Predictions of a model fitted to DFT for possibly hypothetical materials (not simulated directly)

[ML-DFT (r2SCAN)] Ca2ZrF8 (space group I-42m): electron effective mass mn* (density of states) = 14.8 m_0
[ML-r²SCAN+rVV10] monoclinic UCaTl2Se4 (space group P2/m, monoclinic): electron effective mass mn* (density of states) = 3.7 m_0
[ML-DFT (r2SCAN)] rhombohedral W2Mg3H18 (space group R-3c, rhombohedral): electron effective mass mn* (density of states) = 2.8 m_0
[ML-r²SCAN+rVV10] CdIn4P4S (space group R3m): electron effective mass mn* (density of states) = 0.092 m_0